Machine-learning estimates for real and hypothetical materials (not simulated directly).

formula	symmetry	system	theory	work function [eV]
SrTa₄(101) slab	I4/mmm, #139	-	ML-r²SCAN	3.1
Ga₃Si₂(130) slab	Cmcm, #63	-	ML-r²SCAN	4.5
CaRh₃In₂(202̄1) slab	P6/mmm, #191	-	ML-GGA-PBEsol	4.1
WGe3	P-3m1	(10-11) surface	ML-r²SCAN	4.7